Estimates, from a fitted model

Columns: ML-estimated heat of formation [eV/at.]; ML-estimated Debye temperature θ_D [kelvin]
Bi<sub>8</sub>SO<sub>15</sub> (space group P2<sub>1</sub>/m, monoclinic) -1.34 220
LaSc2As3O9 -2.66 360
Ge<sub>0.81</sub>Sn<sub>0.19</sub> (space group Fd-3m, cubic) 0.01 310
Sr3As0.1P3.9 (space group Fdd2) -1.09 310
EuOF (europium oxide fluoride) -3.81 360
Ba(KO)<sub>2</sub> -1.94 270
Pr<sub>2</sub>Ni<sub>17</sub> -0.18 360
SrCu2Cl6 -1.47 200
Ba(FeGe)2 -0.35 280
WAs -0.11 370
CuI<sub>2</sub> (copper diiodide) -0.23 130
CdHBrO -1.17 220
K3CsO2 -1.27 210
HoBrO -3.29 230
Sm2Sn2S7 -1.38 290
H3 Hg1 O5 P1 -1.44 260